Machine-learning estimates, not calculations

P63/mmc Co(10-11) on Pnma Sr2Sn(100) by estimated r2SCAN+rVV10 (remark: this method failed a lab check: work of separation) -> work of separation 1.6 J/m²
trigonal Ta2C(0001)/tetragonal NdOBr(001) interface by estimated r2SCAN+rVV10 (remark: this method failed a lab check: work of separation) -> work of separation 0.7 J/m²
Cmcm YGe(001) on Im-3m Na(100) by estimated r2SCAN+rVV10 -> work of separation 0.7 J/m²
Pm-3m SmRh(100) on Fm-3m LaSb(100) by estimated r2SCAN+rVV10 -> work of separation 2.2 J/m²
Fm-3m Pd(100) on I41/a BaMoO4(101) by estimated r2SCAN+rVV10 (remark: this method failed a lab check: work of separation) -> work of separation 0.7 J/m²
bcc Ta(100)/L10 NbIr(101) interface by estimated r2SCAN+rVV10 -> work of separation 4.5 J/m²
CoAl(110)/orthorhombic perovskite-structured LaInO3(010) by estimated r2SCAN+rVV10 (remark: this method failed a lab check: a work of adhesion's change between two substrates) -> work of separation 2.4 J/m²
bcc W(110)/rhombohedral Ni3S2(01-12) interface by estimated r2SCAN+rVV10 -> work of separation 3.8 J/m²
Ca(111)/rhenium diboride-structured ReB2(11−20) by estimated r2SCAN+rVV10 (remark: this method has passed no lab check, and failed one on pairs that react) -> work of separation 3 J/m²
orthorhombic ZrPtGe(001)/monoclinic Cu2GeSe3(010) interface by estimated r2SCAN+rVV10 (remark: this method failed a lab check: work of separation) -> work of separation 1.7 J/m²
fcc Ag(111)/C49 ZrSi2(010) interface by estimated r2SCAN+rVV10 -> work of separation 2.4 J/m²
hexagonal Ti2GaC(0001)/hexagonal CdS(0001)B interface by estimated r2SCAN+rVV10 (remark: this method failed a lab check: work of separation) -> work of separation 3.8 J/m²
cubic KHgF3(110)/SiC(110) [F-43m] interface by estimated r2SCAN+rVV10 -> work of separation 3.8 J/m²
Fm-3m InTe(111) on P63/mmc Cd(0001) by estimated r2SCAN+rVV10 -> work of separation 0.8 J/m²
Pnnm NiSb2(010) on R-3m RbNdSe2(10-14) by estimated r2SCAN+rVV10 (remark: this method failed a lab check: work of separation) -> work of separation 0.4 J/m²
I4/mcm Ni2B(110) on P4/nmm InBi(001) by estimated r2SCAN+rVV10 -> work of separation 2.7 J/m²